Approximate values from a learned model (not calculations):

formula & space group & theory & plasma frequency [eV] \\
\hline
Ta2MoC2 & C2/m & ML-r²SCAN & 4.45 \\
Y$_6$Co$_5$Pt & Cmmm & ML-r²SCAN & 3.45 \\